Estimates, from a fitted model

ML-estimated T_m (Cu$_{2}$TbTeSe): 1892 kelvin